ZrSc3Mn2Si2Sn6 (P-3m1)
functional: ML-r²SCAN
magnetic moment: 0.001 μB per atom

orthorhombic sodium lithium zinc hydride NaLiZnH$_{4}$ (Cmcm, No. 63)
functional: ML-r²SCAN shifted to the HSE06 gap
birefringence at long wavelengths: 0.028